Learned estimates of DFT results for possibly hypothetical materials

| formula | space group | case | functional | remark | result |
|---|---|---|---|---|---|
| Hg3BeSe4 | P-43m | Hg antisite on the Be site (Hg_Be), growth conditions most conducive to defect formation | ML-r²SCAN+rVV10 with HSE06 band edges | further charges may be stable | defect formation energy at mid-gap 0.0 eV |
| junction between KTaO3 and NaSbO3, coherently strained to (001)-oriented BaTiO3 | - | - | an ML model of a dielectric-dependent hybrid + spin-orbit coupling | this method failed a lab check | conduction-band edge of NaSbO3 above that of KTaO3 -1.3 eV |
| Mg3CdIn4GeN8 | P21 | - | ML-r²SCAN | - | shear modulus 63 GPa |
| HgSmO2 | P2/m | (11-2) surface | ML-r²SCAN | 4f levels left out | E_vac − E_VBM 5.4 eV |
| Ba2MgPt4Sn3 | P-4m2 | (001) surface | an ML model of the study of adsorption in HSE06+D4 (starting from r²SCAN's structures) | - | HSE06+D4 adsorption energy of hydrogen -0.3 eV |
| BaGa2Se4 | Cccm | (001) surface, from the bulk band edges | ML-r²SCAN+rVV10 | - | E_vac − E_VBM 4.2 eV |
| Li6TiZnBi2O12 | P3 | - | ML-HSE06 | - | predicted band gap 2.6 eV |
| Mg2ScMn10Si4 (102) | P4/mmm | - | ML-r²SCAN | - | surface energy σ 1.6 J/m² |